Surrogate-model predictions

corundum (aluminium oxide), germanium atom occupying an aluminum lattice site neighboring potassium in an interstitial position (Ge_Al–Kᵢ) / estimated HSE06 / binding energy of the complex for Ge_Al⁻¹ + Kᵢ⁻¹ -> (Ge_Al-Kᵢ)⁻² (energy released on pairing): 2.15 eV
β-gallia, arsenic atom occupying an oxygen lattice site neighboring a tin atom occupying a gallium lattice site (As_O–Sn_Ga) / ML-predicted HSE06 / binding energy of the complex for neutral defects (energy released on pairing): 2.14 eV
2H-tungsten disulphide, hafnium atom occupying a tungsten lattice site neighboring oxygen in an interstitial position (Hf_W–Oᵢ) / ML-estimated HSE06 / binding energy of the complex for Fermi energy at mid-gap (energy released on pairing): 0.38 eV
ferroelectric orthorhombic hafnium dioxide, magnesium atom occupying a hafnium lattice site neighboring fluorine in an interstitial position (Mg_Hf–Fᵢ) / surrogate HSE06 / binding energy of the complex for neutral defects (energy released on pairing): 0.56 eV
zinc-blende GaAs (F-43m), B on Ga's site next to Cl on As's site / ML-HSE06 / binding energy of the complex for B_Ga⁰ + Cl_As⁺² -> (B_Ga-Cl_As)⁺² (energy released on pairing): 0.05 eV
cuprite dicopper oxide, arsenic atom occupying a copper lattice site neighboring a phosphorus atom occupying a copper lattice site (As_Cu–P_Cu) / ML-predicted HSE06 / binding energy of the complex for As_Cu⁰ + P_Cu⁺¹ -> (As_Cu-P_Cu)⁺¹ (energy released on pairing): 0.49 eV
c-boron nitride, beryllium in an interstitial position neighboring fluorine in an interstitial position (Beᵢ–Fᵢ) / ML-predicted HSE06 / binding energy of the complex for neutral defects (energy released on pairing): 4.68 eV
alpha-quartz SiO2 (P3221), Na on Si's site next to Si on O's site / surrogate HSE06 / binding energy of the complex for Na_Si⁻¹ + Si_O⁺² -> (Na_Si-Si_O)⁺¹ (energy released on pairing): 9.8 eV
wurtzite gallium(III) nitride (P6₃mc), lithium atom occupying a gallium lattice site neighboring a lutetium atom occupying a gallium lattice site (Li_Ga–Lu_Ga) / ML-estimated HSE06 / binding energy of the complex for Li_Ga⁰ + Lu_Ga⁰ -> (Li_Ga-Lu_Ga)⁰ (energy released on pairing): 0.29 eV
wurtzite AlN (P63mc), Be on Al's site next to interstitial C / estimated HSE06 / binding energy of the complex for Fermi energy at the conduction band edge (energy released on pairing): -0.6 eV
carbon (Fd-3m), monovacancy neighboring nitrogen in an interstitial position (V_C–Nᵢ) / ML-predicted HSE06 / binding energy of the complex for V_C⁻¹ + Nᵢ⁰ -> (V_C-Nᵢ)⁻¹ (energy released on pairing): 6.15 eV
monoclinic ZrO2 (P21/c), P on Zr's site next to interstitial H / surrogate HSE06 / binding energy of the complex for P_Zr⁺¹ + Hᵢ⁻¹ -> (P_Zr-Hᵢ)⁰ (energy released on pairing): 2.05 eV
rhombohedral perovskite lanthanum aluminum oxide, sodium atom occupying an aluminum lattice site neighboring copper in an interstitial position (Na_Al–Cuᵢ) / ML-estimated HSE06 / binding energy of the complex for Na_Al⁻¹ + Cuᵢ⁺² -> (Na_Al-Cuᵢ)⁺¹ (energy released on pairing): 1.09 eV
tetragonal strontium titanium oxide, fluorine atom occupying an oxygen lattice site neighboring a nickel atom occupying a titanium lattice site (F_O–Ni_Ti) / ML-predicted HSE06 / binding energy of the complex for Fermi energy at the conduction band edge (energy released on pairing): 0.22 eV
cubic gallium(III) phosphide, chlorine atom occupying a phosphorus lattice site neighboring a chlorine atom occupying a phosphorus lattice site (Cl_P–Cl_P) / ML-estimated HSE06 / binding energy of the complex for Cl_P⁺² + Cl_P⁺² -> (Cl_P-Cl_P)⁺⁴ (energy released on pairing): -1.18 eV
diamond-cubic Ge (Fd-3m), Sb on Ge's site next to interstitial Co / ML-estimated HSE06 / binding energy of the complex for Fermi energy at mid-gap (energy released on pairing): -0.35 eV